Estimates, from a fitted model

For each compound: ML-estimated lattice thermal conductivity [W/mK]; ML-estimated volume per atom [Å³ per atom]; ML-estimated melting point [K]
MnNi₁.₉₉Fe₀.₀₁Sb | 2.51, 13.6, 1356
Co₂NbPt | 10.5, 13.4, 1774
Y₂Tl₃O₇ | 3.16, 14.2, 1701
Sr4Y3Cu3As9 | 2.13, 23, 1505
Cu0.0092Ag0.0008Bi2TeSe2 | 0.80, 30, 924